Surrogate-model predictions for possibly hypothetical materials

With ML-r2SCAN meta-GGA, we obtain for Sc6WO12 (R-3) a static εr of 29.

With ML-r2SCAN meta-GGA, we obtain for ONiAl (Imm2) an estimated E_gap of 0.0 eV.

Calculations on the In0.3125Ga0.6875As0.5P0.5/In0.5625Ga0.4375As0.9375P0.0625 interface on a (110) InP substrate with ML-HSE06 with spin–orbit coupling (remark: this method failed a lab check) yield a VBO (first layer relative to the second layer) of -0.1 eV.

With ML-r2SCAN meta-GGA, we obtain for the (001) surface of Na2RuO3 (C2/c) (from the bulk band edges) an E_vac − E_VBM of 2.0 eV.

Calculations on the (11-20) surface of InRu3B2 (P6/mmm) with ML-r2SCAN meta-GGA yield a work function φ of 4.3 eV.

With ML-r2SCAN meta-GGA, we obtain for Na6Zn3Ge3O4As4F4 (I-4) (temperature: 300) an average lattice thermal conductivity κL at 300 K without isotope scattering (Boltzmann transport equation, r2SCAN) of 1.7 W/(m K).

With ML-DFT (PBEsol), we obtain for YSb3O6 (Cm) a modulus of elasticity in shear of 26 GPa.

Calculations on an amorphous SiO2/HfO2 gate stack with 3.6×10¹⁴ cations/cm² in its CsO_x dipole layer with ML-r2SCAN meta-GGA (remark: a learned potential made the glass; this method failed a lab check; the HfO2 is largely crystalline) yield a ΔVt of -2.19 V.

With ML-r2SCAN meta-GGA, we obtain for Na2SrCeS4 (P2/m) a modulus of elasticity in shear of 24 GPa.

Calculations on O-terminated diamond(110) covered by PdPb2 with ML-r2SCAN with HSE06 band edges (remark: this method failed a lab check) yield an electron barrier height of 3.5 eV.

Calculations on Ca3Dy3ErMg9Pd16 (Im-3m) with ML-r2SCAN meta-GGA yield an incompressibility of 89 GPa.

With ML-r2SCAN+rVV10, we obtain for a-Si-Al-Ca-O-N (cation ratio Si:Al:Ca = 52:28:20, N/(N+O) = 0.3) (remark: a learned potential made the glass) a volumetric mass density of 2.8 g cm⁻³.